Estimates, from a fitted model

P4/nmm EuNiPF possesses an ML-estimated lattice parameter of 3.819 Å.
P-62m HfAsP possesses an ML-estimated lattice parameter of 4.276 Å.
Fd-3m HgRh0.2Cr1.8S4 possesses an ML-estimated lattice parameter of 10.80 Å.
I-43d Gd3S4 possesses an ML-estimated lattice parameter of 8.50 Å.
P63cm I3KTi possesses an ML-estimated lattice parameter of 9.65 Å.
P4/mmm Ba2CaZn2SnO6 possesses an ML-estimated lattice parameter of 5.127 Å.